Learned estimates of DFT results for known or invented materials (not simulated directly)

compound & space group & system & theory & remark & result \\
\hline
Ba3Sr4O7 & Immm & Zr on Ba's site & ML-DD-RSH-CAM & further charges may be stable & transition level ε(+1/0) measured from the VBM 5.2 eV \\
Nb$_2$Co$_3$Zn & P6$_3$/mmc & - & ML-r2SCAN+rVV10 & - & E$_{form}$ -0.1 eV/atom \\
film of Pd$_3$B(001) on CaZrO$_3$(100) & - & - & ML-r2SCAN+rVV10 & this method failed a lab check & interfacial work of separation 1.5 J m-2 \\
La$_4$AlNiGe$_2$Pd$_6$Au$_6$ & C2/m & - & ML-DFT (r2SCAN) & - & plasma energy 3.3 eV \\
Ga(010)/1L-WSi$_2$N$_4$ & - & - & ML-r2SCAN+rVV10 & - & work of adhesion W$_{adh}$ for rigid separation 0.3 J m-2 \\
Te$_3$O$_8$(OH)$_2$ & P-1 & (010) face & ML-DFT (r2SCAN) & - & valence band maximum below the vacuum level 8.1 eV \\
In$_{0.625}$Al$_{0.25}$Ga$_{0.125}$As$_{0.3125}$P$_{0.6875}$/Si heterojunction on a (001) GaP substrate & - & - & ML-HSE06+SOC & this method failed a lab check & valence band offset (In$_{0.625}$Al$_{0.25}$Ga$_{0.125}$As$_{0.3125}$P$_{0.6875}$ relative to Si) 0.2 eV \\
amorphous silicon boron aluminum oxynitride (Si$_{0.7}$B$_{0.24}$Al$_{0.06}$O$_{0.776}$N$_{0.716}$) & - & - & ML-r2SCAN+rVV10 & a learned potential made the glass & volumetric mass density 2.5 g cm⁻³ \\
C$_9$H$_7$BrGaN$_3$S$_2$ & P-1 & - & ML-r2SCAN+rVV10 & - & electron band mass 6 m_e \\
TiVCoAl & F-43m & - & ML-DFT (r2SCAN) & - & compression modulus 158 GPa \\
nickel tungstate & P2$_1$/c & (10-3) face & ML-r2SCAN+U & - & specific surface energy 0.9 J m-2 \\
CaHf$_2$MgP$_4$O$_{16}$ & P-1 & evaluated at temperature T = 300 K & ML-DFT (r2SCAN) & - & isotopically pure lattice thermal conductivity 1.6 W/mK \\
Zn$_2$BiSb$_3$O$_8$ & P2$_1$/c & $\mathrm{H_{i}}$ center & ML-DD-RSH-CAM & further charges may be stable & transition level ε(0/−1) measured from the VBM 3.7 eV \\
Zr$_2$PdSi$_2$ & C2/m & - & ML-DFT (r2SCAN) & - & compression modulus 161 GPa \\
gold & - & dilute-limit Ti incorporation & ML-DFT (r2SCAN) & - & E$_{sol}$ relative to the pure solute element -1.2 eV \\
ScSe$_2$ & C2/m & $\mathrm{As_{Se}}$ center & ML-DD-RSH-CAM & further charges may be stable & transition level ε(0/−1) measured from the VBM 0.8 eV \\